Estimates for ideal, clean interfaces

When a MoP2 (111)/RuAl (100) junction is calculated with ML-predicted r2SCAN+rVV10, the work of separation is 5.04 J/m².
When I4/mmm Sr4P2O(101) on I-42m Cu2CdSnTe4(001) is calculated with ML-predicted r2SCAN+rVV10, the work of separation is 0.95 J/m².
When Pt(001) on LiF(110) (rock salt structure) is calculated with ML-predicted r2SCAN+rVV10 (remark: this method failed a lab check: a work of adhesion's change between two substrates), the work of separation is 0.6 J/m².
When P42/mnm GeO2(110) on C2/m HgCdO2(11-1) is calculated with ML-predicted r2SCAN+rVV10, the work of separation is 1.2 J/m².
We ran ML-predicted r2SCAN+rVV10 on a TiIr3 (100)/TiAl3 (001) junction and found that its work of separation is 6.55 J/m².
We ran ML-predicted r2SCAN+rVV10 on R-3c Ti2O3(11-20) on Fm-3m KCl(100) (remark: this method failed a lab check: work of separation) and found that its work of separation is 0.51 J/m².
We ran ML-predicted r2SCAN+rVV10 on Fm-3m GdSb(100) on R-3m Bi4Se3(0001) and found that its work of separation is 0.7 J/m².
We ran ML-predicted r2SCAN+rVV10 on NiAl (110) deposited on YF3 (111) (β-YF3 type) (remark: this method failed a lab check: a work of adhesion's change between two substrates) and found that its work of separation is 0.66 J/m².
We ran ML-predicted r2SCAN+rVV10 on a PbBrF (001)/BaSnO3 (100) junction and found that its work of separation is 0.47 J/m².
We ran ML-predicted r2SCAN+rVV10 on NiAl (110) deposited on CaCO3 (10−14) (calcite type) (remark: this method failed a lab check: a work of adhesion's change between two substrates) and found that its work of separation is 0.64 J/m².
When an AlTi4N3 (0001)/ZnSb2O6 (100) junction is calculated with ML-predicted r2SCAN+rVV10 (remark: this method failed a lab check: work of separation), the work of separation is 5.47 J/m².
When Im-3m Ta(110) on P3121 B2O3(01-11) is calculated with ML-predicted r2SCAN+rVV10 (remark: this method failed a lab check: work of separation), the work of separation is 1.01 J/m².
When a NdHg (100)/Cu6Sn5 (001) junction is calculated with ML-predicted r2SCAN+rVV10, the work of separation is 2.45 J/m².
When Fd-3m LaPt2(110) on P42/mnm MgSb2O6(100) is calculated with ML-predicted r2SCAN+rVV10 (remark: this method failed a lab check: work of separation), the work of separation is 2.56 J/m².
We ran ML-predicted r2SCAN+rVV10 on an As (0001)/FeNi3 (111) junction and found that its work of separation is 1.83 J/m².
When a Mo2C (010)/Nb3Si2 (110) junction is calculated with ML-predicted r2SCAN+rVV10, the work of separation is 4.93 J/m².
We ran ML-predicted r2SCAN+rVV10 on a Zr3Al3C5 (0001)/BaMoO3 (100) junction and found that its work of separation is 2.74 J/m².
When a ZrW2 (100)/HgI2 (001) junction is calculated with ML-predicted r2SCAN+rVV10 (remark: this method failed a lab check: work of separation), the work of separation is 2.26 J/m².
When an As (0001)/WSi2 (110) junction is calculated with ML-predicted r2SCAN+rVV10, the work of separation is 1.42 J/m².
When P-3m1 Ta2C(01-11) on P21/c As2Se3(010) is calculated with ML-predicted r2SCAN+rVV10 (remark: this method failed a lab check: work of separation), the work of separation is 1.99 J/m².
We ran ML-predicted r2SCAN+rVV10 on C2 Ni5Ge3(100) on P4/nmm TaMoN(001) and found that its work of separation is 2.13 J/m².
When a PtCoO2 (0001)/KZnF3 (100) junction is calculated with ML-predicted r2SCAN+rVV10 (remark: this method failed a lab check: work of separation), the work of separation is 1.91 J/m².
We ran ML-predicted r2SCAN+rVV10 on an Ir2P (100)/Zn2SnO4 (010) [spinel (110)] junction (remark: this method failed a lab check: work of separation) and found that its work of separation is 2.76 J/m².
When a ThNi2 (10-10)/CaF2 (110) junction is calculated with ML-predicted r2SCAN+rVV10 (remark: this method failed a lab check: work of separation), the work of separation is 1.17 J/m².